Ac2SiO5 [P21/c]; ML-DFT (r2SCAN); electron effective mass 0.49 m_e
CdPbSrO$_{2}$Br$_{2}$ [Cm]; ML-r2SCAN+rVV10; electron effective mass 0.81 m_e
Al$_{4}$ZnO$_{7}$ [Pmn2$_{1}$]; ML-r2SCAN+rVV10; electron effective mass 0.46 m_e
Ge$_{3}$As$_{2}$Se$_{3}$ [C2]; ML-r2SCAN+rVV10; electron effective mass 0.38 m_e
InTaO3 [R-3]; ML-DFT (r2SCAN); electron effective mass 1.36 m_e
Ti$_{4}$ErBi$_{3}$O$_{14}$ [R$\bar{3}$m]; ML-r2SCAN+U; electron effective mass 1.57 m_e
YCs$_{3}$As$_{2}$ [P$\bar{1}$]; ML-r2SCAN+rVV10; electron effective mass 0.35 m_e
RuCoBa$_{3}$Fr$_{4}$N$_{2}$O$_{6}$ [Pmma]; ML-DFT (r2SCAN); electron effective mass 5.3 m_e
Tl$_{4}$BrCl$_{3}$ [Pmmm]; ML-r2SCAN+rVV10; electron effective mass 0.32 m_e
monoclinic rubidium potassium hydride (Rb5KH6) [#12]; ML-r2SCAN+rVV10; electron effective mass 0.53 m_e
NbY$_{3}$O$_{7}$ [I2$_{1}$3]; ML-DFT (r2SCAN); electron effective mass 3.2 m_e
BaSr2MgSb2O [I4mm]; ML-r2SCAN+rVV10; electron effective mass 0.247 m_e